Properties predicted by machine learning for materials that may not exist (not first-principles results)

crystal; method; remark; result
ZnCdSe (Zn content 18.75%)/InAs heterostructure, (001) orientation, at the in-plane lattice constant of GaSb; ML-HSE06 + SOC; this method failed a lab check; CBO (InAs relative to Zn0.1875Cd0.8125Se) -0.39 eV
AlGaP (Al content 12.5%)/GaAsP (P content 93.75%) heterostructure, (001) orientation, at the in-plane lattice constant of AlAs0.9375Sb0.0625; ML-HSE06 + SOC; this method failed a lab check; CBO (GaAs0.0625P0.9375 relative to Al0.125Ga0.875P) 0.04 eV
Sn/SiSn (Sn content 3.125%) heterostructure, (001) orientation, at the in-plane lattice constant of Si; ML-HSE06 + SOC; this method failed a lab check; CBO (Si0.96875Sn0.03125 relative to Sn) -0.22 eV
In0.4375Ga0.5625P/MgS0.5Se0.5 on GaAs(110); ML-HSE06 + SOC; this method failed a lab check; CBO (MgS0.5Se0.5 relative to In0.4375Ga0.5625P) 0.33 eV
In0.3125Ga0.6875As0.0625Sb0.9375/GaSb heterostructure, (001) orientation, at the in-plane lattice constant of InAs0.3125Sb0.6875; ML-HSE06 + SOC; this method failed a lab check; CBO (GaSb relative to In0.3125Ga0.6875As0.0625Sb0.9375) 0.14 eV
GaAsSb (Sb content 68.75%)/AlAsSb (Sb content 56.25%) heterostructure, (001) orientation, at the in-plane lattice constant of AlSb; ML-HSE06 + SOC; this method failed a lab check; CBO (AlAs0.4375Sb0.5625 relative to GaAs0.3125Sb0.6875) 0.55 eV
AlGaN (Al content 18.75%)/GaSb heterostructure, (10−10) orientation, at the in-plane lattice constant of Al0.1875Ga0.8125N; ML-HSE06 + SOC; this method failed a lab check; CBO (GaSb relative to Al0.1875Ga0.8125N) -0.29 eV
ZnCdSe (Zn content 43.75%)/AlPSb (Sb content 56.25%) heterostructure, (001) orientation, at the in-plane lattice constant of InP; ML-HSE06 + SOC; this method failed a lab check; CBO (AlP0.4375Sb0.5625 relative to Zn0.4375Cd0.5625Se) 0.63 eV